# Output of a DFT surrogate for real and hypothetical materials (not simulated directly)

AsBO₆Si (P2₁) by ML-r2SCAN+rVV10 => net moment 0.000 μB per atom